WCu$_{4}$Pt (F$\bar{4}$3m) by ML-r2SCAN => plasma energy ħω_p 3.31 eV
BaCu2Sn2 (C2/m) by ML-r2SCAN => plasma energy ħω_p 4.41 eV
Ba$_{3}$Sr$_{15}$Sb$_{2}$As$_{12}$ (Pm$\bar{3}$m) by ML-HSE06 => predicted bandgap 1.00 eV
germanium/SiGe (Ge fraction 0.4375) (substrate: Si$_{0.90625}$Ge$_{0.09375}$(001)) by ML-HSE06 with spin–orbit coupling (remark: this method failed a lab check) => valence-band edge of Ge above that of Si$_{0.5625}$Ge$_{0.4375}$ 0.61 eV